Within ML-DD-RSH-CAM, Te-site Ga in tetragonal ZnCu2SiTe4 in I-42m, No. 121 (remark: further charges may be stable) is found to have a trap level E_t − E_v (−/0) of 0.58 eV.

Al5GeP4 in R3m was studied in ML-DFT-r2SCAN, where its estimated band gap equals 0.00 eV.